These calculated values have been blurred a little, so none is exact

Q: What does approximate HSE06 give for the nearest-neighbour pair of a single H interstitial and N occupying one O site in monoclinic HfO2?
A: The binding energy of the -2 complex is -0.39 eV.